Estimates from a network trained on simulations for known or invented materials (not calculations):

Crystal & Space group & Functional & Birefringence in the long-wavelength limit \\
\hline
CdHf$_2$O$_6$ & P$\bar{3}$1m, No. 162 & ML-r²SCAN shifted to the HSE06 gap & 0.35 \\
C$_6$H$_8$BrCuN$_2$ & C2/c, No. 15 & ML-r²SCAN+rVV10 shifted to the HSE06 gap & 0.30 \\
BaNi$_2$O$_8$P$_2$ & R$\bar{3}$, No. 148 & ML-r²SCAN+U shifted to the HSE06 gap & 0.0103 \\
Ca2CuTeO6 & C2/m & ML-r²SCAN shifted to the HSE06 gap & 0.101 \\